Approximate values: calculated results with some random noise added.

Method: approximate hybrid DFT (HSE06); property: Eb (energy released on pairing) for neutral defects; structure: the Cl_O-N_O associate in cubic dicopper oxide (Cu2O) (Pn-3m, No. 224) (remark: Cl_O–N_O can rearrange into a lower defect); value: about 1.52 eV.
Applied to a vacancy of O next to interstitial H in rhombohedral LaAlO3 (R-3c) (remark: the atom fills the vacancy), approximate hybrid DFT (HSE06) gives the Eb (energy released on pairing) for neutral defects as 3.5 eV.
For the H_i-O_i associate in orthorhombic hafnium dioxide (HfO2) (Pca21, No. 29), the approximate hybrid DFT (HSE06) Eb (energy released on pairing) for neutral defects is 3.00 eV.
Evaluating the Eb (energy released on pairing) for neutral defects for the In_Zn-H_i associate in zincblende zinc(II) selenide with approximate hybrid DFT (HSE06) gives about 2.4 eV.
What does approximate hybrid DFT (HSE06) give for the Eb (energy released on pairing) for neutral defects of the Zr_Y-H_i associate in C-type yttrium(III) oxide? 4.06 eV.
Within the approximate hybrid DFT (HSE06) approximation, the Eb (energy released on pairing) for neutral defects for the Be_Al-S_N associate in wurtzite aluminium nitride takes the value 5.66 eV.
Our approximate hybrid DFT (HSE06) estimate of the Eb (energy released on pairing) for neutral defects for the As_Si-H_i associate in quartz (silicon dioxide) (P3221, No. 154) is 3.97 eV.
For Al on Hf's site next to Sr on Hf's site in monoclinic HfO2 (P21/c) (remark: the host may rearrange around Al_Hf–Sr_Hf(0); the host may rearrange around Sr_Hf(0)), the Eb (energy released on pairing) for neutral defects at the approximate hybrid DFT (HSE06) level of theory is about 1.48 eV.
Here the Eb (energy released on pairing) for neutral defects for the C_N-Mg_B associate in c-boron nitride is given by approximate hybrid DFT (HSE06) as about 1.4 eV.
Entry for the Sn_In-H_i associate in monoclinic indium gallium zinc oxide (InGaZnO4) (P2/m, No. 10, long-range-ordered alloy): approximate hybrid DFT (HSE06) Eb (energy released on pairing) for neutral defects = 0.0 eV.
The short answer is that the approximate hybrid DFT (HSE06) Eb (energy released on pairing) for neutral defects for the Vac_Ga-Vac_Sb associate in cubic gallium(III) antimonide (remark: v_Sb can rearrange into a lower defect) is 2.50 eV.
The approximate hybrid DFT (HSE06) result for the Eb (energy released on pairing) for neutral defects of O on C's site next to a vacancy of Si in 4H-SiC (P63mc) (remark: v_Si can rearrange into a lower defect) is 5.8 eV.
For the Si_Ga-H_i associate in CuAu-I ordered In0.5Ga0.5As (long-range-ordered alloy), the Eb (energy released on pairing) for neutral defects expected from approximate hybrid DFT (HSE06) is 0.8 eV.
For the Eb (energy released on pairing) for neutral defects of the O_i-O_i associate in alpha-quartz silicon dioxide, approximate hybrid DFT (HSE06) yields about 1.8 eV.
